LaCa2H7 in P41212 was studied in ML-r2SCAN (remark: without LO-TO splitting), where its ω_max(Γ) equals 1191 1/cm.
CsRbSn2P2 in Pmc21 was studied in ML-r2SCAN (remark: without LO-TO splitting), where its ω_max(Γ) equals 322 1/cm.
Within ML-r²SCAN+rVV10, Sr4CeS12 in P-3 (remark: without LO-TO splitting) is found to have an ω_max(Γ) of 510 1/cm.
Within ML-r2SCAN, Sn3PdSe4O16 in C2/m (remark: without LO-TO splitting) is found to have an ω_max(Γ) of 902 1/cm.
K2CuTaS4 in Fddd was studied in ML-r²SCAN+rVV10 (remark: without LO-TO splitting), where its ω_max(Γ) equals 441 1/cm.
Within ML-r²SCAN+rVV10, ZnIn3AsS4 in P1 (remark: without LO-TO splitting) is found to have an ω_max(Γ) of 327 1/cm.
Within ML-r²SCAN+U, Na2ScPuO6 in R-3 (remark: without LO-TO splitting) is found to have an ω_max(Γ) of 780 1/cm.
CaCoP4O12 in C2/c was studied in ML-r²SCAN+U (remark: without LO-TO splitting), where its ω_max(Γ) equals 1333 1/cm.
Within ML-r2SCAN, Zn2AlO2N in Pcca (remark: without LO-TO splitting) is found to have an ω_max(Γ) of 827 1/cm.
WFeRuAl in C2/c was studied in ML-r2SCAN (remark: without LO-TO splitting), where its ω_max(Γ) equals 335 1/cm.
chromic sulphate (Cr2(SO4)3) in P-31m was studied in ML-r²SCAN+U (remark: without LO-TO splitting), where its ω_max(Γ) equals 1300 1/cm.
Within ML-r2SCAN, Co3GeBi5Se4S3 in Ima2 (remark: without LO-TO splitting) is found to have an ω_max(Γ) of 318 1/cm.
Nd6GeSb2O16 in P-3 was studied in ML-r2SCAN (remark: without LO-TO splitting), where its ω_max(Γ) equals 744 1/cm.
dipotassium diselenide (K2Se2) in P-62m was studied in ML-r²SCAN+rVV10 (remark: without LO-TO splitting), where its ω_max(Γ) equals 260 1/cm.
LaCuW2O8 in P2/c was studied in ML-HSE06 (remark: without LO-TO splitting), where its ω_max(Γ) equals 914 1/cm.
Within ML-r²SCAN+U, Mn5ZnNi2RhO14 in P-3 (remark: without LO-TO splitting) is found to have an ω_max(Γ) of 679 1/cm.
Within ML-r2SCAN, Rb2BeF4 in Ama2 (remark: without LO-TO splitting) is found to have an ω_max(Γ) of 824 1/cm.
Sc3S4 in Fd-3m was studied in ML-r²SCAN+U (remark: without LO-TO splitting), where its ω_max(Γ) equals 354 1/cm.
Within ML-r²SCAN+rVV10, Fr2PuF6 in P-3m1 (remark: without LO-TO splitting) is found to have an ω_max(Γ) of 500 1/cm.
Within ML-r²SCAN+rVV10, RbCl in Fm-3m (remark: without LO-TO splitting) is found to have an ω_max(Γ) of 132 1/cm.
Within ML-r²SCAN+rVV10, VSb3 in C2/m (remark: without LO-TO splitting) is found to have an ω_max(Γ) of 255 1/cm.
Within ML-r²SCANh, Cd3ZrTi2N6 in Pna21 (remark: without LO-TO splitting) is found to have an ω_max(Γ) of 823 1/cm.
Within ML-r2SCAN, Y2AmAlO6 in P-1 (remark: without LO-TO splitting) is found to have an ω_max(Γ) of 679 1/cm.
Within ML-r2SCAN, BaN3 in P63/mmc (remark: without LO-TO splitting) is found to have an ω_max(Γ) of 1879 1/cm.
Within ML-HSEsol, Be2ZnSe3 in Cc (remark: without LO-TO splitting) is found to have an ω_max(Γ) of 545 1/cm.
Within ML-r2SCAN, potassium antimony hexafluoride (KSbF6) in P-421c (remark: without LO-TO splitting) is found to have an ω_max(Γ) of 650 1/cm.
Within ML-HSEsol, KMgBrF4 in Pnma (remark: without LO-TO splitting) is found to have an ω_max(Γ) of 561 1/cm.
zinc tin antimonide (ZnSnSb2) in F-43m was studied in ML-r2SCAN (remark: without LO-TO splitting), where its ω_max(Γ) equals 193 1/cm.
Within ML-r2SCAN, Ag2TeSeS2 in Cmc21 (remark: without LO-TO splitting) is found to have an ω_max(Γ) of 343 1/cm.
Within ML-PBEsol+U, TiCoSnSO7 in I4/mmm (remark: without LO-TO splitting) is found to have an ω_max(Γ) of 1032 1/cm.
Within ML-r2SCAN, Sr2TaN3 in C2/c (remark: without LO-TO splitting) is found to have an ω_max(Γ) of 923 1/cm.
Rb2ReF6 in P-3m1 was studied in ML-r2SCAN (remark: without LO-TO splitting), where its ω_max(Γ) equals 617 1/cm.